Estimates, from a fitted model

ML-estimated band gap [electronvolts]:
Mg2Si0.6C0.4 (Fm-3m) = 0.9
FeVS₄ (iron vanadium sulfide) = 0.68
Si0.95Ga0.05S = 1.6
Y₂VS₄ (yttrium vanadium sulfide) = 1.3
TaBr2 = 1.6
EuLi₂P₀.₉₂Zr₀.₀₈S₄ = 2.4
FePbClO₂ = 2.0
La₃PPb₃O₁₂ = 2.9
SnRh₂S₅ (tin rhodium sulfide) = 1.0
K₃PrZn₁₃AgP₁₁ = 1.3
Ba₄Ga₂Pt₃W₆O₃₁ = 2.5
Cd₃Te₂CrO₁₀ = 2.5
SrH₂C₆SO₄ = 3.4
InAs₀.₉₈Se₀.₀₂ = 0.48
BaLiAsSe₃ (Pbam) = 1.9
Ba₂PrFeO₅ (barium praseodymium iron oxide) (Cmc2₁) = 2.4
LiMg₆Cd₂InTe₁₀ = 2.2
Zn6B2MoO12 = 3.3
As₆O₇Sb₅V₃ = 0.72
Mg₀.₇Cd₀.₃Zn₄S₅ (magnesium cadmium zinc sulfide) = 3.6
CsCeS3 = 2.3
Ca1.44Eu0.001MgSi1.559O6 = 7.1
Hg2Si0.01Ge0.99Se4 = 1.2
Ba₂FeSn₂S₆O = 1.9
FeH₉In₀.₂₄C₂.₇₆N₆ (R3̄) = 3.6
Ca₈In₃Ge₄Cl₃O₁₉ = 4.4
Li₃Hg₃Br₃N₄ = 2.8
Sr₄Zn₃S₄Cl₆ = 3.7
GaSi₂AgSe₆ = 2.5
KCe₃SiS₇ = 2.5
NaZnP₀.₈Sb₀.₂ = 1.4
YLaS3 = 2.3